Estimated by a model fitted to DFT

At the ML-predicted HSE06 level, Al on Si's site next to Ca on Si's site in ZrSiO4 (space group I41/amd) shows a binding energy (positive if they attract) (Al_Si(-1) + Ca_Si(-2) → Al_Si–Ca_Si(-3)) of -0.65 eV.
According to estimated HSE06, substitutional Se on the O site paired with the Si_Zn substitutional defect at nearest-neighbour distance in wurtzite ZnO has a binding energy (positive if they attract) (between neutral defects) of -0.31 eV.
At the ML-HSE06 level, a nearest-neighbor pair of magnesium in place of one boron atom and an In_B substitution in bulk hexagonal BN shows a binding energy in the neutral charge state of 0.88 eV.
According to ML-estimated HSE06, B substituting for Hf paired with substitutional C on the Hf site at nearest-neighbour distance in monoclinic HfO2 (space group P21/c) has a binding energy (positive if they attract) (B_Hf(-2) + C_Hf(-2) → B_Hf–C_Hf(-4)) of 0.82 eV.
At the surrogate HSE06 level, a complex of beryllium in place of one lanthanum atom and an O_i interstitial in hexagonal La2O3 shows a binding energy (positive if they attract) (Be_La(-1) + O_i(-2) → Be_La–O_i(-3)) of 0.37 eV.
At the ML-predicted HSE06 level, the nearest-neighbour pair of Ba occupying one Zr site and a single C interstitial in baddeleyite (ZrO2) shows an association energy for Ba_Zr(0) + C_i(+4) → Ba_Zr–C_i(+4) of 0.56 eV.
At the ML-HSE06 level, the Mo_Ga-Li_i pair in zinc-blende GaAs shows a stabilization energy of the pair in Mo_Ga(0) + Li_i(+1) → Mo_Ga–Li_i(+1) of 0.17 eV.
According to ML-estimated HSE06, an O_Si substitution next to substitutional Pd on the Si sublattice in SiGe, ordered as zinc blende (the real alloy is random) has a charge-conserving binding energy for O_Si(0) + Pd_Si(0) → O_Si–Pd_Si(0) of 0.78 eV.